Nd6OsBr10 [P-1] | ML-r2SCAN+rVV10 | electron effective mass 7.7 m_e